Surrogate-model predictions

When the rhombohedral SrSn₂As₂(0001)/monoclinic PbTi₃O₇(001) interface is calculated with ML-r2SCAN+rVV10 (remark: this method failed a lab check: work of separation), the work per unit area to separate the interface into two free surfaces is 0.49 J/m2. When P-3m1 Ag2BaS2(0001) on R-3m Cs2O(0001) is calculated with ML-r2SCAN+rVV10, the work per unit area to separate the interface into two free surfaces is 0.37 J/m2. We ran ML-r2SCAN+rVV10 on the hexagonal HfB₂(0001)/orthorhombic RuGa₂(010) interface (remark: this method failed a lab check: work of separation) and found that its work per unit area to separate the interface into two free surfaces is 4.29 J/m2. We ran ML-r2SCAN+rVV10 on the monoclinic BiSe₂(100)/cubic BaF₂(110) interface and found that its work per unit area to separate the interface into two free surfaces is 0.46 J/m2. When CuPd(110)/TiO2-ended BaTiO₃(001) is calculated with ML-r2SCAN+rVV10 (remark: this method failed a lab check: a work of adhesion's change between two substrates), the reversible work per unit area to separate the interface into two free surfaces is 1.42 J/m2. When the α-Co₂Si(101)/trigonal Sb₂Te(0001) interface is calculated with ML-r2SCAN+rVV10, the work per unit area to separate the interface into two free surfaces is 2.03 J/m2. We ran ML-r2SCAN+rVV10 on Pm-3m RbMnF3(100) on Fd-3m ZnCr2O4(100) and found that its work per unit area to separate the interface into two free surfaces is 1.44 J/m2. When the tetragonal CuAl₂(211)/fcc Cu(110) interface is calculated with ML-r2SCAN+rVV10, the work per unit area to separate the interface into two free surfaces is 3.04 J/m2. When the cubic TiIr₃(110)/rhombohedral SrSn₂As₂(0001) interface is calculated with ML-r2SCAN+rVV10, the work per unit area to separate the interface into two free surfaces is 2.37 J/m2. When the trigonal Ge₂Sb₂Te₅(0001)/tetragonal SrO₂(001) interface is calculated with ML-r2SCAN+rVV10, the work per unit area to separate the interface into two free surfaces is 0.28 J/m2. When R-3m Ba3Nb2O8(0001) on Pm-3m KMnF3(111) is calculated with ML-r2SCAN+rVV10, the work per unit area to separate the interface into two free surfaces is 0.73 J/m2. When P63/mmc NiAs(10-11) on I-42d MgGeP2(100) is calculated with ML-r2SCAN+rVV10 (remark: this method failed a lab check: work of separation), the work per unit area to separate the interface into two free surfaces is 1.54 J/m2. We ran ML-r2SCAN+rVV10 on P-3m1 HfS2(0001) on R-3 CaSnO3(0001) and found that its work per unit area to separate the interface into two free surfaces is 0.4 J/m2. We ran ML-r2SCAN+rVV10 on the orthorhombic Cr₃C₂(100)/orthorhombic CoGe₂(111) interface and found that its work per unit area to separate the interface into two free surfaces is 3.7 J/m2. When the tetragonal Hf₂Si(001)/cubic CrN(100) interface is calculated with ML-r2SCAN+rVV10 (remark: this method failed a lab check: work of separation), the work per unit area to separate the interface into two free surfaces is 3.38 J/m2. We ran ML-r2SCAN+rVV10 on the face-centered cubic Pd(100)/MgCu2-type NdPt₂(100) interface and found that its work per unit area to separate the interface into two free surfaces is 3.76 J/m2. We ran ML-r2SCAN+rVV10 on the cubic Cu₃Au(111)/B2 YbIn(100) interface and found that its work per unit area to separate the interface into two free surfaces is 2.51 J/m2. When the cubic YH₂(111)/monoclinic NbAs₂(001) interface is calculated with ML-r2SCAN+rVV10, the work per unit area to separate the interface into two free surfaces is 2.27 J/m2. When the CsCl-type TiRe(111)/MAX-phase Ti₂GaN(10-10) interface is calculated with ML-r2SCAN+rVV10, the work per unit area to separate the interface into two free surfaces is 2.84 J/m2. When the hexagonal AlN(10-10)/orthorhombic ZnGeN₂(100) interface is calculated with ML-r2SCAN+rVV10, the work per unit area to separate the interface into two free surfaces is 4.18 J/m2. When the orthorhombic RuB₂(110)/rhombohedral NaInSe₂(10-14) interface is calculated with ML-r2SCAN+rVV10 (remark: this method failed a lab check: work of separation), the work per unit area to separate the interface into two free surfaces is 1.07 J/m2. When Pb(001)/WSi₂(001) is calculated with ML-r2SCAN+rVV10 (remark: this method has passed no lab check, and failed one on pairs that react), the reversible work per unit area to separate the interface into two free surfaces is 1.5 J/m2. We ran ML-r2SCAN+rVV10 on Pnma NiGe(001) on Pnma BaCu2Se2(100) (remark: this method failed a lab check: work of separation) and found that its work per unit area to separate the interface into two free surfaces is 1.73 J/m2. When the orthorhombic PtGe(001)/hexagonal NbN(10-12) interface is calculated with ML-r2SCAN+rVV10, the work per unit area to separate the interface into two free surfaces is 3.71 J/m2. When the full-Heusler Co₂FeAl(110)/rhombohedral Ni₃Se₂(10-11) interface is calculated with ML-r2SCAN+rVV10, the work per unit area to separate the interface into two free surfaces is 2.12 J/m2. When the tetragonal SrHCl(001)/B1 LiF(100) interface is calculated with ML-r2SCAN+rVV10, the work per unit area to separate the interface into two free surfaces is 0.2 J/m2. When Cr(110)/4H-structured SiC(11−20) is calculated with ML-r2SCAN+rVV10 (remark: this method failed its lab check), the reversible work per unit area to separate the interface into two free surfaces is 3.76 J/m2. When I-43d Y2C3(110) on R-3m NaLuS2(10-14) is calculated with ML-r2SCAN+rVV10 (remark: this method failed a lab check: work of separation), the work per unit area to separate the interface into two free surfaces is 1.31 J/m2. When the cubic AlAs(100)/orthorhombic Sr₂Ta₂O₇(010) interface is calculated with ML-r2SCAN+rVV10, the work per unit area to separate the interface into two free surfaces is 1.16 J/m2. When the orthorhombic Cu₂SnTe₃(121)/cubic BaF₂(110) interface is calculated with ML-r2SCAN+rVV10 (remark: this method failed a lab check: work of separation), the work per unit area to separate the interface into two free surfaces is 0.4 J/m2. When the trigonal TiS₂(0001)/C-type Lu₂Si₂O₇(010) interface is calculated with ML-r2SCAN+rVV10, the work per unit area to separate the interface into two free surfaces is 0.49 J/m2. We ran ML-r2SCAN+rVV10 on Ni(111)/NbC(110) (remark: this method has passed no lab check, and failed one on pairs that react) and found that its reversible work per unit area to separate the interface into two free surfaces is 4.41 J/m2.